Approximate values: calculated results with some random noise added.

Turning to In in a void of the film (site 2, with 2 Ti and 7 Si as neighbours) at a contact of amorphous Ti0.50Si0.50 on Si, sample 10, the approximate r2SCAN (VASP, relaxed, spin orbit: False) ΔSBH for electrons amounts to 0.1 eV.
For the VBO (C relative to SiC2N4) of carbon(111) [Fd-3m] on a SiC2N4(111) [Pn-3m] substrate, approximate r2SCAN+rVV10 with HSE06 band edges yields about 0.18 eV.
What does approximate PBE0 give for the complex binding energy (C_Al³⁻ + Zr_Al¹⁻ → (C_Al–Zr_Al)⁴⁻, energy released on pairing) of a defect pair of Al-site C and Al-site Zr in corundum (aluminum(III) oxide) (remark: C_Al–Zr_Al(-4) has rearranged away from the named sites; the host may rearrange around C_Al–Zr_Al(-4); the host may rearrange around C_Al(-3))? about 4.3 eV.
With the approximate HSE06 functional, the (3+/2+) defect level below the bottom of the conduction band for Si on Y's site next to Si on Y's site in cubic Y2O3 (Ia-3) works out to about 4.69 eV.
Using approximate HSE06, we find that the (1+/0) defect level below the bottom of the conduction band for a defect pair of Hf-site Nb and a vacancy on the O sublattice in baddeleyite-type hafnium(IV) oxide is about 1.63 eV.
For Bi solute in hcp Co at 600 K, the segregation free energy at grain boundaries (ΔF_seg) at the approximate r2SCAN level of theory is about -0.47 eV.
With the approximate r2SCAN+rVV10 with HSE06 band edges functional, the CBO (SiH relative to MoS2) for monolayer SiH stacked on monolayer molybdenum disulfide works out to 1.92 eV.
For a system consisting of the interface of Si1−xGex (x = 0.40625) with Si0.03125Ge0.84375Sn0.125, strained to Ge (110), the approximate HSE06 with spin–orbit coupling CBO (Si0.03125Ge0.84375Sn0.125 relative to Si0.59375Ge0.40625) is 0.20 eV.
The approximate r2SCAN highest saddle-point energy for solute jumps for Sn migration by the vacancy mechanism in ZnO (P63mc, wurtzite, on Zn's site, paired with a vacancy of Zn, charge 0) is 1.3 eV.
